Machine-learning estimates for real and hypothetical materials:

Formula & Symmetry & System & Functional & Remark & Result \\
\hline
Al3Si/amorphous ZrO2 stack & - & - & ML-DFT-r2SCAN & a learned potential made the glass & unrelaxed work of adhesion 2.27 J/m² \\
interface between YRh5 and AlGaAs2(110) & - & - & ML-r2SCAN with HSE06 band edges & this method failed a lab check & electron Schottky barrier 0.87 eV \\
N in the Ta matrix (T = 650 K) & - & - & ML-DFT-r2SCAN & - & GB segregation free energy -1.28 eV \\
NaLuS2O8 & P-1 & - & ML-DFT-HSE06 & - & predicted energy gap 7.95 eV \\
glassy silicon titanium oxynitride (Si0.58Ti0.42O1.106N0.596) & - & - & ML-r2SCAN with HSE06's shift & a learned potential made the glass; this method failed a lab check & predicted Tauc gap 3.49 eV \\
TaC(100) on top of CdBr2(0001) [4H polytype] & - & - & ML-r2SCAN+rVV10 with HSE06 band edges & this method failed a lab check & electron Schottky barrier -0.09 eV \\
GaAs1−xPx (x = 0.0625)/GaAs, (001) orientation, at the in-plane lattice constant of GaAs0.9375P0.0625 & - & - & ML-HSE06+SOC & this method failed a lab check & conduction band offset of GaAs with respect to GaAs0.9375P0.0625 -0.03 eV \\
CBTS(010) surface & I222 & from the bulk band edges & ML-DFT-r2SCAN & - & E_vac − E_VBM 5.09 eV \\
antiperovskite Sr3GeO & Pnma & samarium substituting for strontium, at the chemical potential limit most favorable to the defect & ML-r2SCAN+rVV10 with HSE06 band edges & further charges may be stable & defect formation energy at mid-gap 0.31 eV \\
Li5Nb5MoO18 & P1 & - & ML-r2SCANh & without LO-TO splitting & ω_max(Γ) 959 cm-1 \\
NiBr2 & P-3m1 & (0001) surface, from the bulk band edges & ML-r2SCAN+U+rVV10 & - & E_vac − E_VBM 7.04 eV \\
Ta2Cu3Tl3S8 & C2 & - & ML-r2SCAN+rVV10 & - & predicted energy gap 2.10 eV \\